Crystal  Symmetry  Case  Functional  Remark  Result
DyVB₄  Pbam  (110) face  ML-r²SCAN  -  surface energy 2.82 J/m²
amorphous B47Ba34Ta13Al6 oxide  -  -  ML-r2SCAN with HSE06's shift  a learned potential made the glass; this method failed a lab check  predicted Tauc gap 5.61 eV
Sr₂PtRhO₆  C2/m  -  ML-r²SCAN  -  formation energy -1.77 eV per atom
ZnAl₂Te₂Se₂  C2  -  ML-r2SCAN+rVV10  -  mean electron effective mass 0.28 electron masses
glassy Sb₂₂Se₃₃Te₄₅  -  -  ML-r2SCAN with HSE06's shift  a learned potential made the glass; this method failed a lab check  predicted Tauc gap 0.70 eV
Ba₃As₂O₈(011̄2)/As₂Se₃(010) interface  -  -  ML-r2SCAN+rVV10  this method failed a lab check  work of separation 0.42 J/m²
Sc₀.₉Y₀.₁O₁.₅ gate dielectric on InAs  -  -  ML-r2SCAN with hybrid band edges  a learned potential made the glass; this method failed a lab check  electron barrier 3.33 eV
amorphous Y53Si35Al12 oxide  -  -  ML-r2SCAN with HSE06's shift  a learned potential made the glass; this method failed a lab check  predicted Tauc gap 6.08 eV
Nb₃Sn(110)/Ba₃As₂O₈(011̄2) contact  -  -  ML-r2SCAN+rVV10 with HSE06 band edges  this method failed a lab check  electron barrier 1.44 eV
monolayer PbI2 on Os(0001)  -  -  ML-r2SCAN+rVV10  -  unrelaxed work of separation 0.61 J/m²
Ag2MgGeO4  Pc  -  ML-r²SCAN  -  mean lattice thermal conductivity with one isotope of each element at 300 K by the Boltzmann equation in r2SCAN 0.77 W/(m K)
PtTe–single-layer PtSe₂ interface  -  -  ML-r2SCAN+rVV10  -  unrelaxed work of separation 0.35 J/m²
Sc₃GeSe₂  Fddd  (311̄) face  ML-r2SCAN+rVV10  -  surface energy 0.85 J/m²
CaMgInAsN₄  Pmn2₁  -  ML-r²SCAN  -  electronic permittivity 5.11
ScInO₃  Ama2  -  ML-HSE  -  predicted band gap 3.95 eV
Y₆SbP₄  Cmcm  (001) face  ML-r²SCAN  -  adsorption energy of H by r2SCAN -1.30 eV
HgInAsSe  C2  -  ML-HSE  -  electronic permittivity 10.7
Ca₃At₂Br₈  C2/m  -  ML-r2SCAN+rVV10  -  mean electron effective mass 1.47 electron masses
Na₂BaGeTe₄  P2₁2₁2₁  temperature: 300  ML-r2SCAN+rVV10  -  mean lattice thermal conductivity with one isotope of each element at 300 K by the Boltzmann equation in r2SCAN 0.38 W/(m K)
glassy Si₂₁Sb₈S₅₇Te₁₄  -  -  ML-r2SCAN+D3  a learned potential made the glass  predicted gap without tail states 1.97 eV
SiO₂ with a crystalline Zr₃Au overlayer  -  -  ML-r²SCAN  a learned potential made the glass; this method failed a lab check  effective work function 3.73 eV
SnTcO4  R-3  -  ML-HSE06, on the structure from r2SCAN+U  -  electronic permittivity 5.65
calcium fluorochloride  P4/nmm  La atom occupying a Ca lattice site (LaCa)  ML-DD-RSH-CAM  further charges may be stable  transition level above valence band (+1/0) 7.98 eV
Bi₃Sc₅O₁₂  Ia3̄d  Bi vacancy migration, ion charge: 3, path: the easiest  ML-r2SCAN on a learned potential's paths  -  migration barrier 2.19 eV